A fitted model's guesses for known or invented materials

ML-GW (G0W0@r²SCAN) predicts that KAs₄O₆(N₃) (space group R3̄c) has an estimated energy gap of 5.7 eV.
ML-r2SCAN predicts that Sr₂NiP₂ (space group C2/m) has a Drude plasma energy ħΩ_p of 2.4 eV.
ML-r²SCAN with HSE06 band edges gives the point defect Hᵢ in BeCdInGaN₄ (space group I4̄2d) (at the defect's most favorable μ limit) (remark: further charges may be stable) a formation energy (EF = Eg/2) of 0.2 eV.
ML-r2SCAN predicts that the (010) surface of Ba3BAs3O12 (space group Ibca) has a surface formation energy of 0.5 J/m2.